# Surrogate-model predictions for real and hypothetical materials (not calculations)

glassy SiTaAlOx (Si:Ta:Al = 41:33:26) by ML-r2SCAN (remark: a learned potential made the glass) → formation energy -2.96 eV/atom
amorphous Se11Ga15S74 by ML-r2SCAN+D3 (remark: a learned potential made the glass) → formation energy -0.15 eV/atom
amorphous As50Mg31Ta19 oxynitride with 38% N by ML-r2SCAN (remark: a learned potential made the glass) → formation energy -1.78 eV/atom
glassy Si-Ti-Ta-O-N (cation ratio Si:Ti:Ta = 72:21:7, N/(N+O) = 0.06) by ML-r2SCAN (remark: a learned potential made the glass) → formation energy -2.81 eV/atom
glassy Sb–Se–S (31 at.% Sb, 52 at.% Se and 17 at.% S) by ML-r2SCAN+D3 (remark: a learned potential made the glass) → formation energy -0.11 eV/atom
glassy Si–Te–Se (6 at.% Si, 19 at.% Te and 75 at.% Se) by ML-r2SCAN+D3 (remark: a learned potential made the glass) → formation energy 0.00 eV/atom
glassy As–Te (29 at.% As and 71 at.% Te) by ML-r2SCAN+D3 (remark: a learned potential made the glass) → formation energy 0.12 eV/atom
amorphous Sb17Ga7Se76 by ML-r2SCAN+D3 (remark: a learned potential made the glass) → formation energy -0.12 eV/atom
amorphous Al65Sc16As15Sr4 oxide by ML-r2SCAN (remark: a learned potential made the glass) → formation energy -3.05 eV/atom
amorphous Si97Sc3 oxynitride with 26% N by ML-r2SCAN (remark: a learned potential made the glass) → formation energy -2.35 eV/atom
glassy SiSrTiOx (Si:Sr:Ti = 51:43:6) by ML-r2SCAN (remark: a learned potential made the glass) → formation energy -3.14 eV/atom
glassy Si-Ta-O-N (cation ratio Si:Ta = 80:20, N/(N+O) = 0.24) by ML-r2SCAN (remark: a learned potential made the glass) → formation energy -2.37 eV/atom
glassy Ge–Sb–S (43 at.% Ge, 10 at.% Sb and 47 at.% S) by ML-r2SCAN+D3 (remark: a learned potential made the glass) → formation energy -0.13 eV/atom
glassy Si–As–Te–Se (14 at.% Si, 47 at.% As, 27 at.% Te and 12 at.% Se) by ML-r2SCAN+D3 (remark: a learned potential made the glass) → formation energy 0.03 eV/atom
amorphous Ga40Ge21Se24Te15 by ML-r2SCAN+D3 (remark: a learned potential made the glass) → formation energy -0.29 eV/atom
glassy SrSiAlYOx (Sr:Si:Al:Y = 45:30:20:5) by ML-r2SCAN (remark: a learned potential made the glass) → formation energy -3.22 eV/atom
glassy Sr–Sb–S (37 at.% Sr, 19 at.% Sb and 44 at.% S) by ML-r2SCAN+D3 (remark: a learned potential made the glass) → formation energy -1.29 eV/atom
glassy Ge–As–Se (48 at.% Ge, 21 at.% As and 31 at.% Se) by ML-r2SCAN+D3 (remark: a learned potential made the glass) → formation energy -0.02 eV/atom
glassy Al–Sb–Te–Se (7 at.% Al, 25 at.% Sb, 60 at.% Te and 8 at.% Se) by ML-r2SCAN+D3 (remark: a learned potential made the glass) → formation energy -0.07 eV/atom
glassy Si-Mg-O-N (cation ratio Si:Mg = 76:24, N/(N+O) = 0.35) by ML-r2SCAN (remark: a learned potential made the glass) → formation energy -2.19 eV/atom
glassy Ga–Ge–Si (10 at.% Ga, 21 at.% Ge and 69 at.% Si) by ML-r2SCAN+D3 (remark: a learned potential made the glass) → formation energy -0.44 eV/atom
amorphous Sb50Al39Sc11 oxynitride with 30% N by ML-r2SCAN (remark: a learned potential made the glass) → formation energy -1.87 eV/atom
glassy Ga–As–Te (12 at.% Ga, 19 at.% As and 69 at.% Te) by ML-r2SCAN+D3 (remark: a learned potential made the glass) → formation energy 0.00 eV/atom
amorphous Ge12S51Se37 by ML-r2SCAN+D3 (remark: a learned potential made the glass) → formation energy -0.02 eV/atom